Learned estimates of DFT results for materials that may not exist (not first-principles results)

ML-r2SCAN+rVV10 with HSE06 band edges gives the ML phosphorene/Tl (10-10) interface (remark: this method failed a lab check) an Ec − EF at the interface of 0.31 eV.